Estimates for ideal, clean interfaces

bcc W(110)/MgB₂(101̄0) stack | ML-estimated r2SCAN+rVV10 | work of separation (WoS) 5.33 J/m²
cubic SrZrO₃(100)/LaSeF(101̄0) stack | ML-estimated r2SCAN+rVV10 | work of separation (WoS) 1.21 J/m²
ZrGe(001)/CoGe₂(110) stack | ML-estimated r2SCAN+rVV10 | work of separation (WoS) 2.58 J/m²
YPd₃(100)/Os(0001) stack | ML-estimated r2SCAN+rVV10 | work of separation (WoS) 3.95 J/m²
Gd₂BiO₂(001)/AuSn(0001) stack | ML-estimated r2SCAN+rVV10 | work of separation (WoS) 2.6 J/m²
Nb(110)/SbI₃(0001) stack | ML-estimated r2SCAN+rVV10 (remark: this method failed a lab check: work of separation) | work of separation (WoS) 1.76 J/m²
V₃B₂(100)/CaSnF₆(011̄2) stack | ML-estimated r2SCAN+rVV10 (remark: this method failed a lab check: work of separation) | work of separation (WoS) 2.42 J/m²
TaO₂(100)/LaCu₂(101̄1) stack | ML-estimated r2SCAN+rVV10 | work of separation (WoS) 1.29 J/m²
Ir₃Ge₇(100)/cubic CdSe(100) stack | ML-estimated r2SCAN+rVV10 (remark: this method failed a lab check: work of separation) | work of separation (WoS) 1.1 J/m²
Fm-3m TiC(100) on P4/nmm BiOF(001) | ML-estimated r2SCAN+rVV10 (remark: this method failed a lab check: work of separation) | work of separation (WoS) 0.69 J/m²
Ta(100)/NdN(100) stack | ML-estimated r2SCAN+rVV10 (remark: this method failed a lab check: work of separation) | work of separation (WoS) 2.56 J/m²
Im-3m Cs(111) on P-6m2 MoC(10-10) | ML-estimated r2SCAN+rVV10 | work of separation (WoS) 0.99 J/m²
Ag(110)/CuAlTe₂(110) stack | ML-estimated r2SCAN+rVV10 (remark: this method failed a lab check: work of separation) | work of separation (WoS) 0.95 J/m²
TiRe(100)/MoSi₂(001) stack | ML-estimated r2SCAN+rVV10 | work of separation (WoS) 6.5 J/m²
NbSb₂(101̄)/WTe₂(001) stack | ML-estimated r2SCAN+rVV10 | work of separation (WoS) 0.32 J/m²
hexagonal Si₃N₄(0001)/Sb₂Te₃(0001) stack | ML-estimated r2SCAN+rVV10 | work of separation (WoS) 0.97 J/m²